Output of a DFT surrogate for possibly hypothetical materials (not simulated directly):

Zr₀.₈₃W₀.₁₇OxNy glass (N/(N+O) = 0.5) was studied in ML-r2SCAN+rVV10 (remark: a learned potential made the glass), where its formation energy equals -2.4 eV/atom. amorphous Ta71Nb20Hf9 oxide was studied in ML-r2SCAN+rVV10 (remark: a learned potential made the glass), where its formation energy equals -3.0 eV/atom. Within ML-r2SCAN+rVV10, Si₀.₅₄Sr₀.₃₅Ti₀.₁₁O₁.₆₅ glass (remark: a learned potential made the glass) is found to have a formation energy of -3.2 eV/atom. Ge₁₇In₂₁Se₄₆Te₁₆ glass was studied in ML-r2SCAN+rVV10 (remark: a learned potential made the glass), where its formation energy equals -0.3 eV/atom. As₂₄Ge₄₄S₂₁Sn₁₁ glass was studied in ML-r2SCAN+rVV10 (remark: a learned potential made the glass), where its formation energy equals 0.0 eV/atom. Within ML-r2SCAN+rVV10, amorphous Al47Nb39Hf14 oxide (remark: a learned potential made the glass) is found to have a formation energy of -3.1 eV/atom. amorphous Y46H54 at 1.783 g/cm³ was studied in ML-r2SCAN+rVV10 (remark: a learned potential made the glass), where its formation energy equals -0.8 eV/atom. K₀.₄Al₀.₃₆Si₀.₂₄O₁.₂₂ glass was studied in ML-r2SCAN+rVV10 (remark: a learned potential made the glass), where its formation energy equals -2.9 eV/atom. S₂₄Sb₇Te₆₉ glass was studied in ML-r2SCAN+rVV10 (remark: a learned potential made the glass), where its formation energy equals 0.1 eV/atom. Within ML-r2SCAN+rVV10, Mg₀.₈₈Zr₀.₀₇P₀.₀₅O₁.₁₄₅ glass (remark: a learned potential made the glass) is found to have a formation energy of -2.9 eV/atom. As₂₃S₂₉Se₄Te₄₄ glass was studied in ML-r2SCAN+rVV10 (remark: a learned potential made the glass), where its formation energy equals 0.1 eV/atom. glassy B₈Co₃₃Fe₅₉ was studied in ML-DFT (r2SCAN) (remark: a learned potential made the glass), where its formation energy equals 0.1 eV/atom. Within ML-DFT (r2SCAN), glassy Cr₁₇Ga₃₀Hf₄₃Nb₁₀ (remark: a learned potential made the glass) is found to have a formation energy of -0.1 eV/atom. Within ML-r2SCAN+rVV10, As₄₂S₃₃Sn₂₅ glass (remark: a learned potential made the glass) is found to have a formation energy of -0.1 eV/atom. amorphous C35H28Si27O10 at 3.020 g/cm³ was studied in ML-r2SCAN+rVV10 (remark: a learned potential made the glass), where its formation energy equals -0.2 eV/atom. amorphous Si59N41 oxynitride with 38% N was studied in ML-r2SCAN+rVV10 (remark: a learned potential made the glass), where its formation energy equals -1.7 eV/atom.